Estimates, from a fitted model

ML-estimated thermal conductivity κ [W m⁻¹ K⁻¹]
RbIn5AgBiS10 | 0.73
MnSbSe3 | 1.5
K₅GeP₃ | 1.2
Sc₀.₉Yb₁.₁Si₂O₇ | 4.7
Ba₁.₉₂Sr₀.₀₈SiS₄ | 0.9
La₂SrO₄ | 1.9
CuSbSCl2 | 1.0
Co₂Si₂O₇ | 7.4
Y₂Er₂Lu₂Si₆O₂₁ | 4.1
Dy₂SiO₂ | 7.4
Li₂P₇Pd₁₂ | 12
B₃Pb₁₀I₃S₁₃ (Cc, #9) | 0.52
Tl₈SiS₆ | 0.46
Cs₁.₈Ce₀.₀₀₁F₁.₂ (Fm3̄m, #225) | 0.76
IrGeTe₃ | 2.2
K₀.₀₆Eu₀.₉₄Mn₂As₂ | 4.0